## ordered Cd0.5Zn0.5O in I-42d, #122
ML-HSEsol results
remark: without LO-TO splitting
highest-frequency Γ mode without LO–TO splitting: 538 cm-1

## ZnGa2GeN4 in I-42m, In on Zn's site
ML-r²SCAN with HSE06 band edges results
remark: further charges may be stable
(0/+) defect level above the top of the valence band: 3.02 eV

## 1L Bi2Te3 in contact with TiS2
ML-r²SCAN+rVV10 results
unrelaxed work of adhesion: 0.26 J/m2

## AsC3Zr4 in P63/mmc, #194
ML-r2SCAN meta-GGA results
G-modulus: 131 GPa

## CuLaO8W2 in P-1, #2
ML-HSE06 hybrid DFT results
total (electronic + ionic) dielectric constant: 15.4

## HgZnS2 in P-4m2, Ni on Zn's site, in the growth that favours it most
ML-r²SCAN with HSE06 band edges results
remark: further charges may be stable
formation energy (E_F = E_g/2): 0.41 eV

## amorphous B61Si27Ca12 oxide
ML-r²SCAN+rVV10 results
remark: a learned potential made the glass
formation energy per atom (E_form): -2.76 eV atom⁻¹

## Br9Cs3Gd2 in P1, #1, substitutional antimony on the gadolinium site
ML-r²SCAN+rVV10 with HSE06 band edges results
remark: further charges may be stable
(-/0) defect level above the top of the valence band: 3.27 eV

## ordered Mg0.75Hg0.25Cu2SiSe4 in P1, #1
ML-r2SCAN meta-GGA results
heat of formation: -0.56 eV atom⁻¹

## K2CaO2 in Immm, at 300 K
ML-r²SCAN+U results
lattice thermal conductivity κ_l in the absence of isotopic disorder: 3.8 W m⁻¹ K⁻¹

## CsHO10P3Sb in P21, #4
ML-HSE06 hybrid DFT results
estimated electronic band gap: 5.96 eV

## Pd (001) deposited on N-terminated TaN (0001) (tungsten carbide structure)
ML-r²SCAN+rVV10 results
remark: this method failed a lab check
interface separation energy: 3.00 J/m2